Surrogate-model predictions

When Pm-3n V3Ge(110) on Fm-3m PtSn2(110) is calculated with estimated r²SCAN+rVV10, the work of separation is 3.2 J/m².

We ran estimated r²SCAN+rVV10 on delafossite PtCoO2(0001)/hexagonal Ti(10-10) and found that its work of separation is 7.68 J/m².

When cubic PtSn2(111)/cubic GaP(110) is calculated with estimated r²SCAN+rVV10 (remark: this method failed a lab check: work of separation), the work of separation is 0.86 J/m².

We ran estimated r²SCAN+rVV10 on orthorhombic Pt2Ge3(100)/orthorhombic BaPbO3(110) (remark: this method failed a lab check: work of separation) and found that its work of separation is 2.25 J/m².

We ran estimated r²SCAN+rVV10 on tetragonal TiAl3(101)/tetragonal Nb5Se4(110) and found that its work of separation is 1.86 J/m².

We ran estimated r²SCAN+rVV10 on fcc Ag(100)/hcp Lu(0001) and found that its work of separation is 2.94 J/m².

When R-3m Bi4Se3(0001) on I4/mmm Rb2HgO2(101) is calculated with estimated r²SCAN+rVV10 (remark: this method failed a lab check: work of separation), the work of separation is 0.22 J/m².

We ran estimated r²SCAN+rVV10 on cubic AgSbF6(110)/half-Heusler HoAuSn(110) and found that its work of separation is 2.91 J/m².

We ran estimated r²SCAN+rVV10 on trigonal BaMg2Bi2(0001)/rhombohedral Bi2Se3(0001) and found that its work of separation is 0.4 J/m².

When a Nb(110)/tungsten carbide-structured MoC(10−11) stack is calculated with estimated r²SCAN+rVV10 (remark: this method has passed no lab check, and failed one on pairs that react), the work of separation is 4.73 J/m².

We ran estimated r²SCAN+rVV10 on I-42m V3S(100) on P213 RhSi(100) and found that its work of separation is 3.26 J/m².

When Fm-3m LaH2(111) on R-3c Fe2O3(0001) is calculated with estimated r²SCAN+rVV10 (remark: this method failed a lab check: work of separation), the work of separation is 2.27 J/m².

We ran estimated r²SCAN+rVV10 on Pb(001) on Ca-ended CaSnO3(010) (orthorhombic perovskite structure) (remark: this method failed a lab check: a work of adhesion's change between two substrates) and found that its work of separation is 0.45 J/m².

We ran estimated r²SCAN+rVV10 on orthorhombic Ag2BaSnSe4(001)/scheelite-type CaZnF4(001) and found that its work of separation is 0.48 J/m².

We ran estimated r²SCAN+rVV10 on CoAl(110) on TiO2-ended SrTiO3(001) (cubic perovskite structure) (remark: this method failed a lab check: a work of adhesion's change between two substrates) and found that its work of separation is 1.48 J/m².

When cubic Nb3Ge(100)/rhombohedral Bi3Se4(0001) is calculated with estimated r²SCAN+rVV10, the work of separation is 2.77 J/m².